Task: estimate the ML-r2SCAN+rVV10 with HSE06 band edges result for tetragonal BaO<sub>2</sub>(001) on top of cubic GaSb(110).
Answer: valence offset (film less substrate) -1.59 eV

Task: estimate the ML-r2SCAN+rVV10 with HSE06 band edges result for Pnma BeAl2O4(101) on F-43m CuI(111)A.
Answer: valence offset (film less substrate) -3.39 eV

Task: estimate the ML-r2SCAN+rVV10 with HSE06 band edges result for hexagonal MoSe<sub>2</sub>(0001) on top of cubic K<sub>2</sub>PdCl<sub>6</sub>(111).
Answer: valence offset (film less substrate) 1.75 eV

Task: estimate the ML-r2SCAN+rVV10 with HSE06 band edges result for rhombohedral Bi<sub>2</sub>Te<sub>2</sub>Se(0001) on top of cubic ZnS(110).
Answer: valence offset (film less substrate) 1.20 eV

Task: estimate the ML-r2SCAN+rVV10 with HSE06 band edges result for Ia-3 La2O3(110) on I-42d CuGaS2(110).
Answer: valence offset (film less substrate) -2.13 eV

Q: What does ML-r2SCAN+rVV10 with HSE06 band edges give for SiC(110) (F-43m) on top of perovskite YScO<sub>3</sub>(001)?
A: The valence offset (film less substrate) is 2.38 eV.

Q: What does ML-r2SCAN+rVV10 with HSE06 band edges give for cubic MnSe(100) on top of cubic CsPbF<sub>3</sub>(100)?
A: The valence offset (film less substrate) is 1.49 eV.

Q: What does ML-r2SCAN+rVV10 with HSE06 band edges give for monoclinic HfO<sub>2</sub>(10-1) on top of orthorhombic CaCl<sub>2</sub>(110), fit 2?
A: The valence offset (film less substrate) is 0.33 eV.

Task: estimate the ML-r2SCAN+rVV10 with HSE06 band edges result for P-4m2 AlGaAs2(001) [zincblende (100)] on Pa-3 RuS2(100).
Answer: valence offset (film less substrate) 0.82 eV

Task: estimate the ML-r2SCAN+rVV10 with HSE06 band edges result for cubic TiNiSn(110) on top of tetragonal CuInSe<sub>2</sub>(110).
Answer: valence offset (film less substrate) 0.51 eV

Task: estimate the ML-r2SCAN+rVV10 with HSE06 band edges result for MoSi2-type OsAl<sub>2</sub>(001) on top of cubic BaSnO<sub>3</sub>(100).
Answer: valence offset (film less substrate) 2.86 eV

Task: estimate the ML-r2SCAN+rVV10 with HSE06 band edges result for cubic NaCl(100) on top of half-Heusler HoAuSn(110) (remark: 4f levels left out).
Answer: valence offset (film less substrate) -5.17 eV

Task: estimate the ML-r2SCAN+rVV10 with HSE06 band edges result for R-3m KPrTe2(10-14) on R3m Sb2TeSe2(0001) (remark: 4f levels left out).
Answer: valence offset (film less substrate) 0.32 eV

Task: estimate the ML-r2SCAN+rVV10 with HSE06 band edges result for monoclinic Ba<sub>2</sub>Bi<sub>2</sub>O<sub>5</sub>(100) on top of orthorhombic SrCaGe(001).
Answer: valence offset (film less substrate) -2.40 eV

Task: estimate the ML-r2SCAN+rVV10 with HSE06 band edges result for Fm-3m SrO(100) on F-43m GaAs(110), fit 3.
Answer: valence offset (film less substrate) -1.30 eV

Task: estimate the ML-r2SCAN+rVV10 with HSE06 band edges result for orthorhombic AlInN<sub>2</sub>(010) [wurtzite (10-10)] on top of TiO<sub>2</sub>(110) (P4<sub>2</sub>/mnm).
Answer: valence offset (film less substrate) 1.35 eV

Q: What does ML-r2SCAN+rVV10 with HSE06 band edges give for orthorhombic Si<sub>2</sub>N<sub>2</sub>O(110) on top of tetragonal TeO<sub>2</sub>(101)?
A: The valence offset (film less substrate) is 0.23 eV.

Q: What does ML-r2SCAN+rVV10 with HSE06 band edges give for rocksaline MgMoN<sub>2</sub>(10-10) on top of tetragonal WO<sub>3</sub>(001)?
A: The valence offset (film less substrate) is 2.52 eV.

Task: estimate the ML-r2SCAN+rVV10 with HSE06 band edges result for Immm RbO(013) on R-3 Zn2SiO4(11-20).
Answer: valence offset (film less substrate) 3.13 eV

Q: What does ML-r2SCAN+rVV10 with HSE06 band edges give for trigonal Nd<sub>2</sub>O<sub>2</sub>S(0001) on top of trigonal Se(10-10) (remark: 4f levels left out)?
A: The valence offset (film less substrate) is -0.53 eV.

Task: estimate the ML-r2SCAN+rVV10 with HSE06 band edges result for cubic NaBr(100) on top of orthorhombic Bi<sub>2</sub>SiO<sub>5</sub>(110), fit 3.
Answer: valence offset (film less substrate) 0.00 eV

Task: estimate the ML-r2SCAN+rVV10 with HSE06 band edges result for monoclinic NdNbO<sub>4</sub>(22-1) on top of tetragonal TeO<sub>2</sub>(100), fit 2 (remark: 4f levels left out).
Answer: valence offset (film less substrate) -0.76 eV

Task: estimate the ML-r2SCAN+rVV10 with HSE06 band edges result for InSe(0001) (P6<sub>3</sub>/mmc) on top of tetragonal HgI<sub>2</sub>(001).
Answer: valence offset (film less substrate) 0.59 eV

Q: What does ML-r2SCAN+rVV10 with HSE06 band edges give for tetragonal CdZnTe<sub>2</sub>(100) [zincblende (110)] on top of rhombohedral GeTe(11-20)?
A: The valence offset (film less substrate) is -0.60 eV.